Compound & Theory & Remark & Volumetric mass density [g/cc] \\
\hline
a-Se$_{52}$W$_{48}$ & ML-r2SCAN+rVV10 & a learned potential made the glass & 10.18 \\